ML-r²SCAN gives AgPdLaO4 (Imma) (remark: without LO-TO splitting) a highest Γ-point phonon frequency of 577 1/cm.